The numbers that follow are not calculations or measurements: all are machine-learned estimates of what the specified method would give. Some random noise has been added.

With exchange and correlation described by ML-predicted HSE06, the pairing energy (isolated defects minus complex) for neutral defects for the fluorine-titanium pair (F_Te–Tiᵢ) in ZnTe (F4̄3m) is 1.2 eV.
According to ML-predicted r2SCAN, the best-site segregation energy for a single Mn interstitial at the Hf₅Ge₃/SiGe (100) interface (remark: an idealized interface) equals -2.8 eV.
Checked the ML-predicted r2SCAN interfacial dopant segregation energy for In substituting for Ge sitting between the Zr (hcp) film and the Ge (100) surface (remark: an idealized interface) and got -0.9 eV.
The ML-predicted HSE06 functional places the binding energy (positive if they attract) (between neutral defects) for Ga replacing Si complexed with a vanadium interstitial defect in 4H-silicon carbide (P63mc) at 3.3 eV.
